Be0.9Ti0.1O1.1/GaN insulator-semiconductor interface by ML-r²SCAN with hybrid band edges (remark: a learned potential made the glass; this method failed a lab check) → electron barrier height 2.0 eV
In16Ga8Te3As8Se21 in P-1 by ML-r²SCAN+rVV10 → hole effective mass mh* 1.3 m_e
K2La2PaCd6Te5S7 in C2/m, lanthanum hopping between interstitial positions, ion charge: 1, path: the easiest by ML-r²SCAN+rVV10 on a learned potential's paths → diffusion energy barrier 1.4 eV
zirconium in P6/mmm, dilute limit of Cu doping by ML-DFT (r2SCAN) → solution enthalpy referenced to the pure solute element 0.6 eV
HfVCr4 intermetallic in F-43m by ML-DFT (r2SCAN) → bare plasma frequency ωpl 4.3 eV
C49-TiSi2 on InAlP2(001) by ML-DFT (r2SCAN) → interfacial energy σ 0.5 J/m²
lithium zinc fluoride Li3Zn2F7 in Cmc21, neutral missing fluorine atom, F-rich growth conditions by ML-DFT (r2SCAN) → ΔEf 5.7 eV
ScRu/O-terminated diamond (110) interface by ML-DFT (r2SCAN) → interfacial energy σ -3.6 J/m²
Ag3Sb on Si(110) by ML-DFT (r2SCAN) → interfacial energy σ 0.8 J/m²
zinc telluride, neutral missing tellurium atom, Te-rich growth conditions by ML-DFT (r2SCAN) → ΔEf 3.6 eV
Co4Nb2Zn intermetallic in Pmma by ML-DFT (r2SCAN) → K0 181 GPa
aluminum zirconium nitride AlZr3N5 in Cm by ML-DFT (r2SCAN) → predicted band gap Eg 1.2 eV